Surrogate-model predictions

ζ-Fe2N-type V2C(110) covered by Sr(111) was studied in ML-r2SCAN+rVV10 (remark: this method has passed no lab check, and failed one on pairs that react), where its W_sep equals 2.1 J m⁻².
Within ML-r2SCAN+rVV10, orthorhombic perovskite-type LaScO3(010) covered by Au(111) (remark: this method failed a lab check: a work of adhesion's change between two substrates) is found to have a W_sep of 1.1 J m⁻².
Within ML-r2SCAN+rVV10, Cu2ZnGeTe4(001) (I-4) with a ScNiBi(100) (F-43m) overlayer is found to have a W_sep of 2 J m⁻².
Within ML-r2SCAN+rVV10, Li2Se(110) (Fm-3m) with a CsS(101) (Immm) overlayer is found to have a W_sep of 0.4 J m⁻².
Within ML-r2SCAN+rVV10, Mo(100) (Im-3m) with a LiGa(100) (Fd-3m) overlayer is found to have a W_sep of 3.8 J m⁻².
Within ML-r2SCAN+rVV10, CaCN2(01-12) (R-3m) with a LaNi2(100) (Fd-3m) overlayer (remark: this method failed a lab check: work of separation) is found to have a W_sep of 0.9 J m⁻².
ZrRu(100) (Pm-3m) with a V3Si(110) (Pm-3n) overlayer was studied in ML-r2SCAN+rVV10, where its W_sep equals 5.4 J m⁻².
Within ML-r2SCAN+rVV10, BeSe(110) (F-43m) with a HfSiO4(101) (I41/amd) overlayer is found to have a W_sep of 1.1 J m⁻².
P4/mmm NbRu(111) on P-3m1 SiTe2(10-10) was studied in ML-r2SCAN+rVV10, where its W_sep equals 3 J m⁻².
Within ML-r2SCAN+rVV10, Si(100) (Fd-3m) with a SrTiO3(110) (Pm-3m) overlayer is found to have a W_sep of 2 J m⁻².
Within ML-r2SCAN+rVV10, Pm-3m HoMg(100) on Fd-3m ZrW2(100) is found to have a W_sep of 3.7 J m⁻².
V3Sb(110) (Pm-3n) with a Pt(111) (Fm-3m) overlayer was studied in ML-r2SCAN+rVV10, where its W_sep equals 6.4 J m⁻².
Within ML-r2SCAN+rVV10, Mg(0001) (P63/mmc) with an YH2(111) (Fm-3m) overlayer is found to have a W_sep of 1.1 J m⁻².
Within ML-r2SCAN+rVV10, Cu2ZnSnS4(100) (I-4) with a La2Sn2O7(100) (Fd-3m) overlayer is found to have a W_sep of 1.1 J m⁻².
Within ML-r2SCAN+rVV10, P4/mmm TaRu(101) on Fd-3m LaMg2(110) is found to have a W_sep of 2.9 J m⁻².
C2/m CuAl(10-1) on Pm-3m SrHg(100) was studied in ML-r2SCAN+rVV10, where its W_sep equals 2.1 J m⁻².